A machine-learned model estimated all of the following values to approximate the stated functional; they are not calculations or measurements. Some random noise has been added.

We consider an Ag-on-Si substitution paired with a Ru-on-Si substitution in 4H-silicon carbide, for which the estimated HSE06 binding energy E<sub>b</sub> (neutral defects, positive if bound) is 1.0 eV.
In the estimated HSE06 description of substitutional bismuth on the oxygen site neighboring substitutional hafnium on the cerium site in ceria (CeO2) (Fm-3m, #225), the pairing energy for neutral pair from neutral constituents (positive = bound) is 2.7 eV.
Our estimated HSE06 estimate of the pair binding energy (neutral pair from neutral constituents, positive means attraction) for a defect pair of a Nb substitutional on Mg and interstitial Pt (Nb_Mg–Pt_i) in magnesium monoxide (MgO) is 2.7 eV.
In this work, the pair binding energy (energy cost of separating the pair) for neutral pair from neutral constituents for the Bi-Ta pair (Bi_Zn–Ta_i) in monoclinic InGaZnO4 (P2/m, no. 10, alloy in an ordered configuration) at the estimated HSE06 level is -0.02 eV.
We consider manganese in an interstitial position complexed with molybdenum in an interstitial position in ZrSiO4 (I41/amd), for which the estimated HSE06 binding energy for neutral defects (isolated defects minus complex) is 1.30 eV.
